CuGeSiP₃ (Cc, monoclinic); ML-DFT-r2SCAN; shear modulus G: 62 GPa
orthorhombic Zn₂SnO₄ (001) [spinel (100)]/tetragonal ScVO₄ (110) heterojunction; ML-r2SCAN+rVV10 with HSE06 band edges; VBO (Zn₂SnO₄ − ScVO₄): 1.38 eV
Sr₄TiO₆ (R3̄c, rhombohedral); ML-DFT-r2SCAN (remark: without LO-TO splitting); maximum zone-center phonon frequency (no LO-TO splitting): 613 cm⁻¹
Zr4Ti9V3Zn18Au2 (P-4m2); ML-DFT-r2SCAN; K0: 120 GPa
(102) CrMn₂GeN surface (I4/mcm, tetragonal); ML-DFT-r2SCAN; E_vac − EF: 4.10 eV
melt-quenched amorphous silicon aluminum boron yttrium oxide (Al/(Si+Al+B+Y) = 0.06, B/(Si+Al+B+Y) = 0.06, Y/(Si+Al+B+Y) = 0.05); ML-r2SCAN+rVV10 (remark: a learned potential made the glass); formation energy: -2.99 eV atom⁻¹
cubic YZn (110)/orthorhombic V₂B₃ (010) interface; ML-r2SCAN+rVV10 (remark: this method failed a lab check); work of separation: 3.41 J/m2
Cs₆H₃Pd₂I₇ (Pnma, orthorhombic); ML-r2SCAN+rVV10; formation energy from the elements: -1.14 eV atom⁻¹
cubic SrF₂ (111)/hexagonal BaNiO₃ (112̄0) interface; ML-r2SCAN+rVV10 (remark: this method failed a lab check); work of separation: 0.79 J/m2
Fm-3m ZrC(100) on Fd-3m Si(111); ML-r2SCAN+rVV10 (remark: this method failed a lab check); work of separation: 2.32 J/m2
TiC/AlGaN₂ (0001̄) interface; ML-r2SCAN with HSE06 band edges (remark: this method failed a lab check); n-type barrier height: 0.88 eV
SiS₂ (P2₁/c, monoclinic), As-for-Si substitution; ML-r2SCAN+rVV10 with HSE06 band edges (remark: further charges may be stable); E(0/+1) - E_VBM: 1.75 eV
Fm-3m CdF2(110) on Pm-3m BaSnO3(100); ML-r2SCAN+rVV10 (remark: this method failed a lab check); work of separation: 1.51 J/m2
Sr₃TiGa₆Pt₂O₁₈ (R3̄, rhombohedral); ML-DFT-r2SCAN; K0: 118 GPa
(110) WMo₂O₆ surface (P4₂/mnm, tetragonal), from the bulk band edges; ML-r2SCAN+U; ionization potential (IP): 6.13 eV
BiFe₂NbO₆ (R3, rhombohedral); ML-r2SCAN+U; shear modulus G: 41.4 GPa